Estimates, from a fitted model

# ML-estimated elastic constant C12 [GPa]; ML-estimated rigidity [GPa]
LuTeF 35 29
Cs$_4$Se$_2$ICl$_{13}$ 8 6.5
Ta$_{0.71}$W$_{0.29}$ 170 80
Co$_{0.52}$Fe$_{2.48}$O$_4$ 150 63
K$_2$Se$_{0.9}$Te$_{0.1}$ 11 8
Pd2O 150 35
CoI$_3$ 10 8
TmBr$_3$ 10 9
Mn$_{0.98}$Mg$_{0.01}$Ca$_{0.0095}$Ba$_{0.0005}$CO$_3$ 90 48
hexagonal Ta$_5$Se$_8$ (space group P6$_3$/mmc) 40 40
GdAsS0.1O3.9 58 48
GeN$_4$ 18 27
TaB$_{12}$ 150 200
HoV$_{11}$Cr 110 45
Ba3Ga2Ge3O12 60 41
Fe$_{0.07}$Ni$_{0.93}$ 150 90
CuH$_2$ 51 28
ZrB$_{1.92}$Se$_{0.05}$ 58 220
Pd0.87Zr0.13 (space group Fm-3m) 150 63
cubic MnSn (space group P2$_1$3) 30 41
Ta$_{0.16}$W$_{0.84}$ 200 150
RbSrF3 21 22
Ba$_4$Zn$_3$Cd$_2$Te$_9$ 27 18
Ni$_{0.47}$Au$_{0.53}$ 140 47
TeBr$_4$ 7.3 5.6
CaZr$_4$(CoO$_4$)$_3$ 130 90
HoCr$_4$Sn$_8$ 36 42
Pd$_{0.74}$Co$_{0.26}$ 150 63
Ni$_{0.47}$Fe$_{0.53}$ 120 73
GdIr$_2$CN$_2$ 130 64
Ce$_2$Al$_4$NiAs$_2$ 51 47
Mg$_2$Cd$_3$Se$_5$ 41 15